Machine-learning estimates, not calculations

ZrIr3 (100)/NdS2 (100) | surrogate r2SCAN+rVV10 (remark: this method failed a lab check: work of separation) | W_sep 2.94 J m-2
monoclinic MoO2 (10-1)/MgV2O6 (001) | surrogate r2SCAN+rVV10 (remark: this method failed a lab check: work of separation) | W_sep 0.37 J m-2